compound	space group	case	method	phonon frequency below which 50% of the heat is carried [1/cm]
K3Au3As2	P-3	at T = 300 K	ML-DFT (r2SCAN)	20.4
Eu2O3	P-3m1	at T = 300 K	ML-DFT (r2SCAN)	65.7
CsAgF3	I4/mcm	at T = 300 K	ML-DFT (r2SCAN)	49.6
BaCa2As2	P-3m1	at T = 300 K	ML-r2SCAN+rVV10	47.1
AgBiMnCl6	P-31c	at T = 300 K	ML-r2SCAN+U+rVV10	25.3
CuSiF6	P-1	at T = 300 K	ML-DFT (r2SCAN)	68.8
Ba2CaCuB2F14	C2/c	at T = 300 K	ML-DFT (r2SCAN)	37.7
K3Ni2SbSe3O3	P2_1/c	at T = 300 K	ML-r2SCAN+U	38.3
Sr2Mg3F10	R-3	at T = 300 K	ML-DFT (r2SCAN)	70.6
K3ScRe3SiS10	P-1	at 300 K	ML-DFT (r2SCAN)	34.0
PtSeS	P2_1/m	at T = 300 K	ML-r2SCAN+rVV10	75.2
K4MgAs2	R-3m	at 300 K	ML-r2SCAN+rVV10	35.3